ML estimates

| compound | symmetry | theory | incompressibility [GPa] |
|---|---|---|---|
| Pd₂FeY₆ | P2₁/c | ML-DFT (r2SCAN) | 53 |
| VIr₂Co₂Ti₂Mg | P4̄m2 | ML-DFT (r2SCAN) | 191 |
| InBaTe₂ | P2₁/c | ML-r2SCAN+rVV10 | 25.8 |
| SnAsS | P1̄ | ML-r2SCAN+rVV10 | 23.4 |
| In₃Sn₂Dy | Cmmm | ML-DFT (r2SCAN) | 57 |
| MoEuS₄ | I4₁/a | ML-r2SCAN+U+rVV10 | 46.2 |
| AgNbPr₄ | P4/mcc | ML-DFT (r2SCAN) | 45.3 |
| CuSc₆Se₂ | P6̄2m | ML-DFT (r2SCAN) | 81 |
| Ni₄SmSi | Cmmm | ML-DFT (r2SCAN) | 165 |
| Ca₂Li₂S₃O₁₀ | I4/mmm | ML-DFT (r2SCAN) | 58 |
| LiKP₂ | I4₁/acd | ML-DFT (r2SCAN) | 27.2 |
| BiY₂ | Pnma | ML-DFT (r2SCAN) | 58 |